barium iron oxide Ba3Fe2O6 in R-3c, at 300 K
functional: ML-r2SCAN
percentage contribution of tunneling to thermal conductivity: 15

SmDyIBrO2 in R-3m, at 300 K
functional: ML-r2SCAN+rVV10
percentage contribution of tunneling to thermal conductivity: 2

In6Te2SeO12 in P21/c, at 300 K
functional: ML-r2SCAN
percentage contribution of tunneling to thermal conductivity: 21

neodymium gallium oxide NdGaO3 in Pnma, at 300 K
functional: ML-r2SCAN
percentage contribution of tunneling to thermal conductivity: 8

aluminum niobium oxide AlNbO4 in Pnc2, at 300 K
functional: ML-r2SCAN
percentage contribution of tunneling to thermal conductivity: 9

half-Heusler GdPdSb, at 300 K
functional: ML-r2SCAN+rVV10
percentage contribution of tunneling to thermal conductivity: 1

iron oxide FeO3 in Aea2, at 300 K
functional: ML-r2SCAN
percentage contribution of tunneling to thermal conductivity: 7

SrAlF5 in P21/c, at 300 K
functional: ML-r2SCAN
percentage contribution of tunneling to thermal conductivity: 28